Estimated by a model fitted to DFT

surrogate r2SCAN+rVV10 gives TiAl-terminated Ti3AlC(111) with a La(001) overlayer (remark: this method has passed no lab check, and failed one on pairs that react) an ideal work of separation of 2.53 J m⁻².
surrogate r2SCAN+rVV10 gives TaB(010) grown on BaAu2O4(100) (remark: this method failed a lab check: work of separation) an ideal work of separation of 4.99 J m⁻².
surrogate r2SCAN+rVV10 gives ErAuSn(110) grown on K2S(111) an ideal work of separation of 0.59 J m⁻².
surrogate r2SCAN+rVV10 predicts that TbMg(110) grown on CuAlSe2(110) (remark: this method failed a lab check: work of separation) has an ideal work of separation of 1.77 J m⁻².
surrogate r2SCAN+rVV10 predicts that Pm-3m SmRh(111) on R-3m CuAlO2(11-20) (remark: this method failed a lab check: work of separation) has an ideal work of separation of 2.08 J m⁻².
surrogate r2SCAN+rVV10 gives Pd(111) on BaWO4(101) (scheelite structure) (remark: this method failed a lab check: a work of adhesion's change between two substrates) an ideal work of separation of 0.66 J m⁻².
surrogate r2SCAN+rVV10 predicts that Ti3O(10-10) grown on YAlO3(110) (remark: this method failed a lab check: work of separation) has an ideal work of separation of 2.36 J m⁻².
surrogate r2SCAN+rVV10 predicts that PbS(111) grown on NaBr(100) has an ideal work of separation of 0.22 J m⁻².
surrogate r2SCAN+rVV10 predicts that SrTl(110) grown on HoS(100) has an ideal work of separation of 1.04 J m⁻².
surrogate r2SCAN+rVV10 predicts that LaPb3(110) grown on Ta4N5(001) has an ideal work of separation of 1.5 J m⁻².
surrogate r2SCAN+rVV10 gives NiAl(110) grown on Li2S(110) (remark: this method failed a lab check: work of separation) an ideal work of separation of 0.88 J m⁻².
surrogate r2SCAN+rVV10 gives rhombohedral CuAlO2(11-20) grown on NiFe2O4(100) [spinel (110)] an ideal work of separation of 1.58 J m⁻².
surrogate r2SCAN+rVV10 gives CoSi2(111) grown on K3P(10-10) (remark: this method failed a lab check: work of separation) an ideal work of separation of 0.83 J m⁻².
surrogate r2SCAN+rVV10 predicts that ThNi2(0001) grown on SrMg2Sb2(0001) (remark: this method failed a lab check: work of separation) has an ideal work of separation of 2.08 J m⁻².
surrogate r2SCAN+rVV10 predicts that Nb3B2(100) grown on hexagonal CdS(10-10) (remark: this method failed a lab check: work of separation) has an ideal work of separation of 2.17 J m⁻².
surrogate r2SCAN+rVV10 gives Zn(0001) on HfO2(110) (polar orthorhombic hafnia structure) (remark: this method failed a lab check: a work of adhesion's change between two substrates) an ideal work of separation of 1.04 J m⁻².